# Learned estimates of DFT results (not simulated directly)

triclinic Sr13Nb3Si8O36 (P1) by ML-r2SCAN shifted to the HSE06 gap => estimated onset energy in excess of the band gap Eg 0.307 eV
hexagonal Cs3AlO (P6_3/mmc) by ML-r2SCAN+rVV10 shifted to the HSE06 gap => estimated onset energy in excess of the band gap Eg 0.264 eV
triclinic Mn2WO5 (P1) by ML-r2SCAN+U shifted to the HSE06 gap => estimated onset energy in excess of the band gap Eg 0.108 eV
triclinic Y6InFe2S14 (P1) by ML-r2SCAN shifted to the HSE06 gap => estimated onset energy in excess of the band gap Eg 0.064 eV
Li2NaPS4 (P-1) by ML-r2SCAN shifted to the HSE06 gap => estimated onset energy in excess of the band gap Eg 0.604 eV
cubic ThFe4P12 (Im-3) by ML-r2SCAN shifted to the HSE06 gap => estimated onset energy in excess of the band gap Eg 0.463 eV
monoclinic tristrontium magnesium disilicate (Sr3MgSi2O8) (C2/c) by ML-r2SCAN shifted to the HSE06 gap => estimated onset energy in excess of the band gap Eg 0.392 eV
CsMnTlCl4 (P21/m) by ML-r2SCAN+U+rVV10 shifted to the HSE06 gap => estimated onset energy in excess of the band gap Eg 0.117 eV
triclinic Sc3TiO6 (P-1) by ML-r2SCAN+U shifted to the HSE06 gap => estimated onset energy in excess of the band gap Eg 0.160 eV
MgFe2O7 (P21) by ML-r2SCAN shifted to the HSE06 gap => estimated onset energy in excess of the band gap Eg 0.044 eV
triclinic CsTaZrS5 (P-1) by ML-r2SCAN+rVV10 shifted to the HSE06 gap => estimated onset energy in excess of the band gap Eg 0.104 eV
tetragonal NaGaSb2 (P4_2/mnm) by ML-r2SCAN+rVV10 shifted to the HSE06 gap => estimated onset energy in excess of the band gap Eg 0.453 eV
tetragonal Rb2TcI5F (I4mm) by ML-r2SCAN+rVV10 shifted to the HSE06 gap => estimated onset energy in excess of the band gap Eg 0.267 eV
rhombohedral CsLiCeBr6 (R-3) by ML-r2SCAN+rVV10 shifted to the HSE06 gap => estimated onset energy in excess of the band gap Eg 0.087 eV
Sr2Bi2SO3F2 (P4/nmm) by ML-r2SCAN shifted to the HSE06 gap with spin–orbit coupling => estimated onset energy in excess of the band gap Eg 0.126 eV
K2Pb(CAs)4I2 (P21/c) by ML-r2SCAN shifted to the HSE06 gap => estimated onset energy in excess of the band gap Eg 0.222 eV